hexagonal La3Mn2Zn6Ga3Ni4 (P6/mmm) | ML-r2SCAN | maximum ρλ over the transport axes 33.9 ×10⁻¹⁶ Ω m²
Pr3Ir2Ga4 (C2/m) | ML-r2SCAN | maximum ρλ over the transport axes 28.8 ×10⁻¹⁶ Ω m²
tetragonal Y2Li2Sb (P4/mbm) | ML-r2SCAN | maximum ρλ over the transport axes 46.6 ×10⁻¹⁶ Ω m²
hexagonal Mg4Sc4Nb3Ni9N (P-62m) | ML-r2SCAN | maximum ρλ over the transport axes 31.9 ×10⁻¹⁶ Ω m²
tetragonal PdRhSi3 (I4mm) | ML-r2SCAN | maximum ρλ over the transport axes 18.0 ×10⁻¹⁶ Ω m²
Zr3Mg3PdZnAg (P-6) | ML-r2SCAN | maximum ρλ over the transport axes 44.3 ×10⁻¹⁶ Ω m²
tetragonal Ba9SiIr3N6Cl3 (P4/mmm) | ML-r2SCAN+rVV10 | maximum ρλ over the transport axes 390 ×10⁻¹⁶ Ω m²
orthorhombic SrMgSn3 (Cmce) | ML-r2SCAN | maximum ρλ over the transport axes 72 ×10⁻¹⁶ Ω m²